Estimates from a network trained on simulations for real and hypothetical materials (not calculations):

* Na2Cr2O7 (sodium dichromate) (space group P1), (10-2) surface plane, from the bulk band edges: ML-r2SCAN meta-GGA ionization potential 7.76 eV
* KNa2BN2 (space group I4/mmm), (101) surface, from the bulk band edges: ML-HSE06 hybrid DFT ionization potential 2.36 eV
* Rb3CeP2S8 (001) surface (space group P2_1), from the bulk band edges: ML-HSE06 hybrid DFT ionization potential 4.86 eV
* Dy(OH)2Cl (001) surface (space group P2_1/m), from the bulk band edges: ML-HSE06 hybrid DFT (remark: 4f levels left out) ionization potential 8.35 eV
* BrF3 (bromine trifluoride) (space group P-3c1), (0001) surface plane, from the bulk band edges: ML-HSE06 hybrid DFT ionization potential 9.46 eV
* C9H16ClNO5 (100) surface (space group P-1), from the bulk band edges: ML-HSE06 hybrid DFT ionization potential 6.59 eV
* PtZrF6 (21-34) surface (space group R-3), from the bulk band edges: ML-HSE06 hybrid DFT ionization potential 8.53 eV
* CsTmS2 (space group R-3m), (01-12) surface, from the bulk band edges: ML-HSE06 hybrid DFT (remark: 4f levels left out) ionization potential 5.00 eV
* BaNdAlO4 (101) surface (space group P2_12_12_1), from the bulk band edges: ML-HSE06 hybrid DFT (remark: 4f levels left out) ionization potential 5.89 eV
* GeZnTe2 (space group Pmc21), (010) surface, from the bulk band edges: ML-r2SCAN meta-GGA ionization potential 4.77 eV
* TiGeO3 (010) surface (space group C2/c), from the bulk band edges: ML-HSE06 hybrid DFT ionization potential 6.19 eV
* Ga4Ti7O20 (10-12) surface (space group P6_322), from the bulk band edges: ML-HSE06 hybrid DFT ionization potential 8.22 eV